Estimates for ideal, clean interfaces

antifluorite sodium telluride (111)/orthorhombic barium iodide (001) junction by ML-predicted r2SCAN+rVV10 -> work of separation 0.4 J/m^2
hexagonal tungsten carbide (10-10)/tetragonal MnPd(001) junction by ML-predicted r2SCAN+rVV10 -> work of separation 5.1 J/m^2
CsCl-type TbZn(111)/trigonal SrMg<sub>2</sub>Bi<sub>2</sub>(10-11) junction by ML-predicted r2SCAN+rVV10 (remark: this method failed a lab check: work of separation) -> work of separation 1.4 J/m^2
hexagonal YCu<sub>5</sub>(0001)/rhombohedral manganese titanate (01-12) junction by ML-predicted r2SCAN+rVV10 (remark: this method failed a lab check: work of separation) -> work of separation 1.8 J/m^2
C15 PrMg<sub>2</sub>(100)/tetragonal zinc gallium telluride (100) junction by ML-predicted r2SCAN+rVV10 (remark: this method failed a lab check: work of separation) -> work of separation 1.9 J/m^2
cubic ZrMo<sub>2</sub>(100)/orthorhombic V<sub>3</sub>B<sub>4</sub>(001) junction by ML-predicted r2SCAN+rVV10 -> work of separation 4.6 J/m^2
Imma Zn2SnO4(010) [spinel (110)] on F-43m NbRuSb(110) by ML-predicted r2SCAN+rVV10 -> work of separation 2.9 J/m^2
rhombohedral RbLaSe<sub>2</sub>(11-20)/monoclinic arsenic telluride (001) junction by ML-predicted r2SCAN+rVV10 -> work of separation 0.4 J/m^2